1L h-BN supported on Tl(0001); ML-r²SCAN+rVV10 with HSE06 band edges (remark: this method failed a lab check); n-SBH 2.17 eV
amorphous titanium silicon oxynitride (Ti$_{0.69}$Si$_{0.31}$O$_{0.8}$N$_{0.8}$); ML-r²SCAN+rVV10 (remark: a learned potential made the glass); formation energy -2.25 eV atom⁻¹
bilayer AlO$_{2}$F$_{2}$; ML-r²SCAN+rVV10 (remark: this method failed a lab check); separation energy per unit area 0.361 J/m^2
orthorhombic Mg$_{2}$Ni (Cmcm); ML-HSE06; estimated band gap 0.00 eV
orthorhombic InAlS$_{3}$ (Cmc2$_{1}$), aluminum-site vacancy, in the growth limit that most favours this defect; ML-r²SCAN+rVV10 with HSE06 band edges (remark: further charges may be stable); defect formation energy at mid-gap 2.11 eV
Mn3O5 (C2/m), (001) surface; ML-r²SCAN+U; specific surface energy 0.81 J/m^2
Al$_{0.875}$Ga$_{0.125}$N/Mg$_{0.3125}$Zn$_{0.6875}$O, (0001) orientation, at the in-plane lattice constant of GaN; ML-HSE06 + spin-orbit coupling (remark: this method failed a lab check); valence band lineup (Al$_{0.875}$Ga$_{0.125}$N measured from Mg$_{0.3125}$Zn$_{0.6875}$O) -0.27 eV
rhombohedral ordered Zn$_{0.75}$Mg$_{0.25}$S (R3m), 300 K; ML-r2SCAN; lattice thermal conductivity κ$_{l}$ in the absence of isotopic disorder 19.0 W/(m·K)
monoclinic Ca$_{2}$HfSnN$_{4}$ (P2/m); ML-r2SCAN; r2SCAN electronic dielectric constant 7.19
PbSn$_{0.75}$Ti$_{0.25}$O$_{3}$/CaTiO$_{3}$, (001) orientation, at the in-plane lattice constant of K$_{0.5}$Na$_{0.5}$TaO$_{3}$; an ML model of a dielectric-dependent hybrid + spin-orbit coupling (remark: this method failed a lab check); valence band lineup (PbSn$_{0.75}$Ti$_{0.25}$O$_{3}$ measured from CaTiO$_{3}$) 0.63 eV
tetragonal TbEu$_{3}$Ge$_{3}$Sb (P4mm), (0 0 1) face; ML-PBEsol; WF 3.61 eV
Ac2HgZn (Fm-3m), (110) surface; an ML model of the study of adsorption in HSE06 (starting from r²SCAN's structures); ΔE$_{ads}$(HCOO) at the HSE06 level -3.15 eV
monoclinic ordered Mg$_{2}$In$_{2}$Se$_{2.5}$S$_{2.5}$ (Cm); ML-r²SCAN+rVV10; electron effective mass m* 0.218 m_e
YAlO3 (Pnma), Y and Al on each other's sites, charge: 0; ML-r²SCAN+U; total energy change on exchanging the positions of two nearby atoms 4.59 eV
amorphous silicon strontium oxynitride (Si$_{0.79}$Sr$_{0.21}$O$_{0.398}$N$_{0.928}$); ML-r²SCAN+rVV10 (remark: a learned potential made the glass); formation energy -1.71 eV atom⁻¹
cubic TiIr$_{2}$Zn (Fm$\bar{3}$m), (3 3 1) face; ML-r2SCAN; WF 4.46 eV
monoclinic Li$_{2}$Mn$_{2}$Si$_{4}$O$_{11}$ (P2$_{1}$); ML-r2SCAN; estimated band gap 2.81 eV
Ir in the Mo matrix (T = 700 K); ML-r2SCAN; grain boundary segregation free energy -1.26 eV
triclinic bismuthyl nitrate (P$\bar{1}$), oxygen diffusion via vacancies, ion charge: -2, path: the easiest; ML-HSE06 on a learned potential's paths; migration energy 0.61 eV
Zr6WN8 (Fm-3m), (110) surface; ML-r2SCAN; WF 3.00 eV
amorphous Sc62Si38 oxynitride with 20% N; ML-HSE06 (remark: a learned potential made the glass); estimated gap with tail states 4.33 eV
triclinic AlCr$_{12}$Rh$_{7}$O$_{48}$ (P1); ML-r²SCAN+U; electron effective mass m* 6.7 m_e
monoclinic Na$_{2}$TlAsPdS$_{3}$ (P2$_{1}$/m); ML-r2SCAN; electron effective mass m* 0.56 m_e
ScPt$_{3}$ on a Si(111) substrate, with Pt segregated at the interface; ML-r²SCAN with HSE06 band edges (remark: this method failed a lab check); n-SBH 0.66 eV